ML estimates (not calculations)

formula; method; remark; valence band offset Ev(Ba₀.₅Sr₀.₅Zr₀.₂₅Sn₀.₇₅O₃) − Ev(KTaO₃) [eV]
Ba₀.₅Sr₀.₅Zr₀.₂₅Sn₀.₇₅O₃/KTaO₃ heterojunction on PbZrO₃(001); an ML model of a dielectric-dependent hybrid + spin-orbit coupling; this method failed a lab check; -0.51